Estimated by a model fitted to DFT

## P63/mmc Co(0001)/Pnnm Pd2B(110) stack
ML-predicted r²SCAN+rVV10 results
work of separation: 2.88 J/m²

## Pm-3m YB6(111)/Fddd TiSi2(010) stack
ML-predicted r²SCAN+rVV10 results
work of separation: 2.33 J/m²